These calculated values have been blurred a little, so none is exact

formula, symmetry, system, method, remark, result
diamond cubic Si, Fd-3m, complex of interstitial F and the S_Si substitutional defect at nearest-neighbour separation, approximate HSE06, -, charge transition level (+1/0) below the conduction band minimum 0.45 eV
α-quartz SiO2, -, C on O's site next to Mg on Si's site, approximate HSE06, C_O–Mg_Si(-3) may not be converged, -2/-3 level relative to the VBM 6.42 eV
beta-Si3N4, -, B substituting for Si paired with interstitial O, approximate HSE06, the host may rearrange around B_Si–O_i(-3); B_Si–O_i can rearrange into a lower defect, E(-1/-3) − E_VBM 3.21 eV
zinc-blende GaSb, -, Zn on the Ga sublattice and Ga substituting for Sb on neighbouring sites, approximate HSE06, Ga_Sb(-1) may not be converged, binding energy (positive if they attract) (Ga_Sb(-1) + Zn_Ga(-1) → Ga_Sb–Zn_Ga(-2)) -0.3 eV
α-Al2O3, -, F on O's site next to Hf on Al's site, approximate HSE06, -, -1/-2 charge-state transition energy above the VBM 7.42 eV
litharge-type SnO, -, Sn vacancy beside a missing Sn atom, approximate HSE06, the host may rearrange around v_Sn–v_Sn(-2), binding energy (positive if they attract) (between neutral defects) -0.22 eV
diamond-cubic Ge, Fd-3m, "substitutional N on the Ge sublattice next to an extra, interstitial O atom", approximate HSE06, -, complex binding energy with E_F at the conduction band's bottom 0.82 eV
monoclinic HfO2, P21/c, "extra, interstitial copper atom beside zirconium replacing a hafnium atom", approximate HSE06, -, binding energy (positive if they attract) (Zr_Hf(0) + Cu_i(+2) → Zr_Hf–Cu_i(+2)) -0.02 eV
wurtzite BeO, -, V_O-H_i pair, approximate HSE06, the atom fills the vacancy, thermodynamic charge transition level (+3/+1) from the valence band 1.68 eV
CdTe, -, "Ni_Cd bound to a nearest-neighbour Cd vacancy [-2], zinc-blende, unpaired electrons: 2", approximate r2SCAN, -, long-range migration barrier (in all three dimensions) 1.34 eV
InGaZnO4, P2/m, "Zr(i), q = +4, ordered crystalline", approximate r2SCAN, "In r2SCAN a form with the displaced host atom further from the guest, or the host further rearranged, lies up to 0.9 eV below the lowest compact form", rate-limiting migration barrier (along [0 1 0]) 1.46 eV
wurtzite GaN, -, In on the Ga sublattice and one B atom in place of a host Ga atom on neighbouring sites, approximate HSE06, -, binding energy of the complex formed via B_Ga(0) + In_Ga(0) → B_Ga–In_Ga(0) 0.32 eV
zinc-blende GaP, -, As_P bound to a nearest-neighbour P vacancy carrying total charge +1, approximate r2SCAN, -, activation energy for migration (in all three dimensions) 2.98 eV
ZrO2, -, "Ti_Zr bound to a nearest-neighbour Zr vacancy, q = -4, monoclinic", approximate r2SCAN, -, migration barrier (along [0 0 1]) 2.27 eV
4H-SiC, -, "complex of an extra, interstitial N atom and interstitial O", approximate HSE06, N_i–O_i can rearrange into a lower defect; the host may rearrange around N_i–O_i(+1); N_i can rearrange into a lower defect, binding energy with the Fermi level at mid-gap 1.17 eV
zircon-type HfSiO4, -, complex of substitutional P on the Si sublattice and Si on the Hf site, approximate HSE06, P_Si–Si_Hf(-4) may not be converged; the host may rearrange around P_Si–Si_Hf(-4), position of the -1/-4 level above the VBM 5.77 eV
MgO, Fm-3m, Na on Mg's site next to a vacancy of O, approximate HSE06, -, binding energy of the complex formed via Na_Mg(-1) + v_O(0) → Na_Mg–v_O(-1) 0.37 eV
w-AlN, -, nearest-neighbor pair of Ti on the Al site and C in place of one N atom, approximate HSE06, -, association energy for C_N(-1) + Ti_Al(+1) → C_N–Ti_Al(0) 1.29 eV
zinc-blende GaAs, F-43m, Mg-on-Ga substitution paired with a single Si atom replacing As at nearest-neighbour distance, approximate HSE06, -, binding energy (positive if they attract) (Mg_Ga(-1) + Si_As(-1) + 2 h⁺ → Mg_Ga–Si_As(0)) -0.07 eV
HfZrO4, Pc, "Y on the Hf sublattice in the first coordination shell of Sc on the Hf sublattice, an ordered alloy", approximate HSE06, the host may rearrange around Sc_Hf–Y_Hf(+2); the host may rearrange around Sc_Hf(+1); the host may rearrange around Y_Hf(+1), binding energy for Sc_Hf(+1) + Y_Hf(+1) → Sc_Hf–Y_Hf(+2) 0.56 eV
β-Ga2O3, -, "extra, interstitial Ga atom beside substitutional C on the O sublattice", approximate HSE06, at or just beyond a band edge in HSE06, E_C − ε(+1/-1) -0.28 eV
fcc Al, -, Mn_Al–V_Al complex, approximate r2SCAN, -, activation energy for migration (in all three dimensions) 0.91 eV
h-BN, -, nearest-neighbour configuration of the Si-on-B substitution and the Mg-on-B substitution, approximate HSE06, the host may rearrange around Mg_B–Si_B(-1), E(0/-1) − E_VBM 4.61 eV
La2O3, P-3m1, "Ca migration by the vacancy mechanism, hexagonal, on La's site, paired with a vacancy of La, charge -4", approximate r2SCAN, "The guest and the vacancy have formal charges of one sign, so they may repel, and be kept together only by the definition", migration barrier (within the (0 0 1) plane) 1.31 eV